Rough figures, taken from calculations and perturbed at random

approximate HSE06 hybrid DFT predicts that a carbon–carbon defect pair (CO–CO) in monoclinic hafnium oxide in P2_1/c (remark: a level of C_O–C_O may be missing) has a (0/-1) thermodynamic transition level below the conduction band edge of 1.34 eV.
approximate HSE06 hybrid DFT gives an indium–lithium defect pair (InGa–LiGa) in wurtzite gallium nitride a (+1/0) thermodynamic transition level below the conduction band edge of 3.23 eV.